A machine-learned model estimated all of the following values to approximate the stated functional; they are not calculations or measurements. Some random noise has been added.

With the ML-predicted r2SCAN functional, the interfacial segregation energy for Be on a host lattice site at the junction of Sc and Si(001) (remark: an idealized interface) works out to -1.9 eV.
Note on an extra Cr atom between lattice sites at the interface of Si(001) with an overlayer of amorphous Hf0.6Mg0.4O1.6 (remark: an idealized interface; a learned potential made the glass): segregation energy (best interface site versus semiconductor bulk, negative values favour pile-up) with ML-predicted r2SCAN is 0.56 eV.
With exchange and correlation described by ML-predicted r2SCAN, the solute segregation energy (energy with the dopant at its preferred interface site less that with it in the semiconductor) for the Se_Ge substitutional defect at the interface between Mo3Si and Ge(111) (remark: an idealized interface) is about -2.6 eV.
The ML-predicted r2SCAN result for the segregation energy of a single vanadium interstitial at the interface of amorphous SiO2 on Ge(001) (remark: an idealized interface; a learned potential made the glass) is -2.77 eV.
The short answer is that the ML-predicted r2SCAN dopant segregation energy for the TiN/Si(111) heterointerface hosting one P atom in place of a host Si atom (remark: an idealized interface) is -1.06 eV.
The interfacial segregation energy that ML-predicted r2SCAN assigns to H at an interstitial site sitting between the Y5Sn3 film and the Si(001) surface (remark: an idealized interface) is -1.5 eV.
Within the ML-predicted r2SCAN approximation, the solute segregation energy (energy with the dopant at its preferred interface site less that with it in the semiconductor) for interstitial vanadium located at the Ge(001)/Hf5Si3 boundary (remark: an idealized interface) takes the value -2.9 eV.
When substitutional As on the Si site located at the Si(001)/amorphous Sn0.6Zn0.4O1.6 boundary (remark: an idealized interface; a learned potential made the glass) is treated with ML-predicted r2SCAN, the interface segregation energy (lowest-energy interface site minus semiconductor bulk site) is -0.99 eV.
Next is one Se atom in place of a host Si atom at the boundary between Si(001) and a film of VH2 (remark: an idealized interface), where ML-predicted r2SCAN puts the interface segregation energy (lowest-energy interface site minus semiconductor bulk site) at -2.3 eV.
ML-predicted r2SCAN | amorphous Hf0.7Al0.3O1.59N0.18 on SiGe(001) with Hf at an interstitial site at the interface (remark: an idealized interface; a learned potential made the glass) | segregation energy per atom (most stable interface position minus a position inside the semiconductor) | -4.8 eV
Result for an interface between LaRh3 and Si(111) containing substitutional B on the Si site (remark: an idealized interface), ML-predicted r2SCAN level, minimum segregation energy (interface minus semiconductor interior, at the most favourable site): -0.5 eV.
With exchange and correlation described by ML-predicted r2SCAN, the minimum segregation energy (interface minus semiconductor interior, at the most favourable site) for substitutional In at the interface that Ge(110) forms with CaGe (CrB type) (remark: an idealized interface) is -0.4 eV.
Applied to substitutional Te on the Ge site in the interfacial region of Gd3Si5/Ge(111) (remark: an idealized interface), ML-predicted r2SCAN gives the dopant segregation energy (positive if the dopant prefers the semiconductor interior to every interface site) as about -2.1 eV.
